Estimates, from a fitted model

compound | ML-estimated electron work function [eV]
PbBi1.28Sb0.72Te4: 5.10
Hf0.98Zr0.02Se2: 5.39
Er3SmS6: 4.38
Mn0.9Zr0.1 (Im-3m): 4.11
Ru0.97Ir0.03S2 (Pa-3): 4.98
IrYb2: 2.54
TeS2: 5.02
Ru0.3Ti0.7C (Fm-3m): 4.39
Zr12Be2N3: 3.55
Nb3Sn0.01Ge0.99: 4.07
LaB5.8014Co0.0586: 2.85
Cs0.95O0.05: 2.01
F (elemental fluorine): 6.54
Nb5S4: 3.93
LaBiSe3: 4.96
AgTe2: 5.00
Sc1.75Sb0.25Te2.5S0.5: 5.01
Yb5Ru3 (Cmmm): 2.74
AlVO4 (aluminium orthovanadate): 5.85
SnTe0.5Se1.5: 5.23
Cs2MoBr6: 4.77
Ba3Lu0.8Er3.2O9: 3.80
PdMnO2: 4.82
Te1.69Hg0.31: 5.02
Zr0.25Nb0.75: 3.81